Estimates for ideal, clean interfaces

Within ML-predicted r2SCAN+rVV10, Ni(111) [Fm3̄m]/SrGa₄(112) [I4/mmm] is found to have a work of separation of 2.8 J/m².
an Al₃Sc(111) coating on Ta-terminated TaN(0001) (tungsten carbide structure) was studied in ML-predicted r2SCAN+rVV10 (remark: this method has passed no lab check, and failed one on pairs that react), where its work of separation equals 4.3 J/m².
Within ML-predicted r2SCAN+rVV10, ScB₁₂(100) [Fm3̄m]/BiVO₄(010) [C2/c] (remark: this method failed a lab check: work of separation) is found to have a work of separation of 1.9 J/m².
Within ML-predicted r2SCAN+rVV10, Fm-3m YSb(100) on I213 Hg3S2Cl2(100) (remark: this method failed a lab check: work of separation) is found to have a work of separation of 1.4 J/m².
Within ML-predicted r2SCAN+rVV10, Ir₂P(111) [Fm3̄m]/Li₂Te(111) [Fm3̄m] (remark: this method failed a lab check: work of separation) is found to have a work of separation of 1.1 J/m².
NbAs(001) [I4₁md]/ScTaO₄(010) [P2/c] was studied in ML-predicted r2SCAN+rVV10 (remark: this method failed a lab check: work of separation), where its work of separation equals 2.4 J/m².
Fm-3m ThN(100) on Fm-3m LuS(100) was studied in ML-predicted r2SCAN+rVV10, where its work of separation equals 2.3 J/m².
Al(100) [Fm3̄m]/Dy₂O₂Te(101) [I4/mmm] was studied in ML-predicted r2SCAN+rVV10 (remark: this method failed a lab check: work of separation), where its work of separation equals 1 J/m².
TmAu(100) [Pm3̄m]/RbBr(100) [Fm3̄m] was studied in ML-predicted r2SCAN+rVV10 (remark: this method failed a lab check: work of separation), where its work of separation equals 0.5 J/m².
F-43m HoAuSn(110) on Pm-3m TlBr(110) was studied in ML-predicted r2SCAN+rVV10, where its work of separation equals 1 J/m².
YSi₂(101̄0) [P6/mmm]/LaPt₂(111) [Fd3̄m] was studied in ML-predicted r2SCAN+rVV10, where its work of separation equals 3 J/m².
Within ML-predicted r2SCAN+rVV10, BaTiO₃(110) [P4mm]/Cu₂GeSe₃(010) [Cc] is found to have a work of separation of 1.1 J/m².